Crystal; Space group; System; Theory; Remark; Result
ZnGeAs2 (zinc germanium arsenide); I-42d; scandium interstitial (Sc_i), at the defect's most favorable μ limit; ML-r²SCAN with HSE06 band edges; further charges may be stable; formation energy with Fermi level in mid gap 3.21 eV
YNi6Pt24Pb; P4/mmm; -; ML-r2SCAN; -; bulk modulus 225 GPa
Ca2Ti3O8; C2/m; cobalt on the titanium site (Co_Ti); ML-r²SCAN with HSE06 band edges; further charges may be stable; transition level above valence band (+1/0) 1.07 eV
MnTe5; P-1; -; ML-r²SCAN+D4; -; bulk modulus 24.0 GPa
Cr2Ti4O11; P1; -; ML-r²SCAN+U; -; hole mass 13.7 m_e
amorphous Si0.83La0.17O0.69N0.81; -; -; ML-r2SCAN; a learned potential made the glass; static dielectric constant 10.2
Sc3In deposited on AlN(0001); -; -; ML-r²SCAN with HSE06 band edges; this method failed a lab check; electron barrier 2.78 eV
InWO5; P4/n; (001) slab; ML-r²SCAN+U+rVV10; -; ionization energy 8.37 eV
VMnCo2; P4/mmm; (100) slab; ML-r2SCAN; -; work function 4.01 eV
CaNi3Sb2; C2/m; (100) slab; an ML model of the study of adsorption in HSE06+D4 (starting from r²SCAN's structures); -; adsorption energy of CH3 by HSE06+D4 0.49 eV
Zn3Si; P63/mmc; Zn–Si exchange defect, charge: 0; ML-r2SCAN; -; energy to exchange two nearby atoms 0.04 eV
YOCl; Pmmn; at 300 K; ML-r²SCAN+rVV10; -; isotopically pure lattice thermal conductivity 6.5 W/(m K)
amorphous Al73Sr20La7 oxynitride with 47% N; -; -; ML-r2SCAN; a learned potential made the glass; static dielectric constant 11.9
Ir(100) contact to ML phosphorene; -; -; ML-r²SCAN+rVV10 with HSE06 band edges; this method failed a lab check; electron barrier 0.28 eV
C6H3O4N2Cl; P21/c; -; ML-r²SCAN and r²SCAN+rVV10; -; static permittivity 4.60
CsNbBr6 (cesium hexabromoniobate(V)); C2/c; -; ML-r²SCAN+rVV10; -; hole mass 3.2 m_e